Compound  Symmetry  Method  Total infrared intensity [km/mol]
CaMg4S5  C2/m  ML-r²SCAN  5584
PbS2  C2/m  ML-r2SCAN+rVV10 and r2SCAN  1081
Na4Hf5Tl6Se5S10  Pc  ML-r2SCAN+rVV10 and r2SCAN  7719
Sr2MgTi2Si4O15  Cm  ML-r2SCAN+rVV10 and r2SCAN  25226
Sr3SnMoO8  P1  ML-r²SCAN  12046
Ba2SbSi2O8  P4bm  ML-r2SCAN+U and HSE06  9780
AlSiI3  P-31m  ML-r2SCAN+rVV10 and r2SCAN  1023
BaSr3Mn4O12  I4  ML-r2SCAN+U and HSE06  29935
NaZnSnAs  P212121  ML-r2SCAN+rVV10 and r2SCAN  711
K2Mn3TlP6S21  P21  ML-r2SCAN and HSE06  7843
Al2MgGeN4  Pmn21  ML-r²SCAN  8021
AgMgGaF6  P-31c  ML-r²SCAN  2015